Estimated by a model fitted to DFT

Formula; Theory; Remark; Work of separation [J/m²]
rhombohedral CdCN2(01-12)/cubic NaBr(110) interface; ML-predicted r2SCAN+rVV10; -; 0.4
rhombohedral Sr2NI(10-11)/orthorhombic ZnSiN2(100) interface; ML-predicted r2SCAN+rVV10; -; 0.94
I4/mmm TiGa3(101) on I-42m NiSi3P4(100); ML-predicted r2SCAN+rVV10; this method failed a lab check: work of separation; 2.45
tetragonal NbTe4(100)/orthorhombic V3B4(110) interface; ML-predicted r2SCAN+rVV10; -; 1.29
R-3m Bi(0001) on P63/mmc Hf3Al3C5(0001); ML-predicted r2SCAN+rVV10; -; 1.24
tetragonal Nb5Si3(101)/MAX-phase V2GaC(0001) interface; ML-predicted r2SCAN+rVV10; -; 4.65
tetragonal NbP(001)/rock-salt KF(100) interface; ML-predicted r2SCAN+rVV10; this method failed a lab check: work of separation; 0.45
bcc Cr(100)/bcc Na(111) interface; ML-predicted r2SCAN+rVV10; -; 1.01
P-421c Pd4S(110) on P63/mmc AuSn(10-10); ML-predicted r2SCAN+rVV10; -; 2.68
hexagonal MoN(10-10)/tetragonal Cu2ZnSnSe4(001) interface; ML-predicted r2SCAN+rVV10; this method failed a lab check: work of separation; 1.57
trigonal BeF2(10-11)/fluorite ThO2(110) interface; ML-predicted r2SCAN+rVV10; -; 0.96
cubic BP(110)/hexagonal WSe2(0001) interface; ML-predicted r2SCAN+rVV10; -; 0.32